Estimates, from a fitted model

Columns: ML-estimated band gap [electronvolts]; ML-estimated Young's modulus [GPa]; ML-estimated hardness [GPa]; ML-estimated melting point [K]
Cs₂In₂.₇₆Ga₀.₂₄CuSe₆: 1.6 33 1.54 1100
Nd₆S₄N₃Cl: 2.1 90 4.87 1800
PbCrIO₂: 1.8 67 3.43 1300
Sm₀.₃Sr₀.₇MnO₃ (samarium strontium manganese oxide): 1.6 220 10.6 1900
WS1.7O0.3: 2.0 110 7.3 1600
CrAsSe₄: 0.74 43 2.03 910
Cu₅Sr₃Si₉O₂₆: 3.3 110 8.5 1600
Co₂ZnNiO₄ (cobalt zinc nickel oxide): 2.8 160 5.8 1800